Estimates, from a fitted model

Columns: ML-estimated volume per atom [Å³/atom]; ML-estimated bulk modulus [gigapascals]; ML-estimated highest phonon frequency [cm-1]
KLi0.9Cs0.1H2WO5 | 13.43, 28.8, 2100
Ca2Sb2O2S3 | 21.1, 40.9, 620
KMnRe2Br11 | 31.2, 13.3, 300
CsLaCr2O8 (#14) | 16.63, 43.0, 980
H2LiNi3 | 7.88, 137, 890
SmSiAg | 20.5, 93, 290
Eu2SiO3F2 (#87) | 14.32, 84, 770
YbMn6BrO7 | 13.43, 109, 610
Ta4Ni7Br2O15 | 12.61, 119, 800
Cd2Sn2P3N | 22.4, 73, 560
Sr3Nb2O8 | 15.30, 84, 880
NiH6Cl2O3 | 10.87, 26.5, 2900
BaMoCl4Se15 | 28.4, 17.2, 360
MnVO2F4 | 12.44, 29.0, 970
NaCaP3O9 | 12.75, 55, 1200
MgP | 19.67, 62, 410